CaMg2Sc2O6 in No. 63 by ML-r²SCAN -> frequency of the strongest IR mode 322 cm⁻¹
ScPdCo2 in R-3m by ML-r²SCAN -> R at λ = 550 nm 57 %
LaPdCrO6 in No. 163 by ML-r²SCAN -> gap to the next-higher conduction band in the same spin channel 0.0 eV
Ag2SiS3 in No. 12 by ML-HSE -> net spin moment 0.00 μB/atom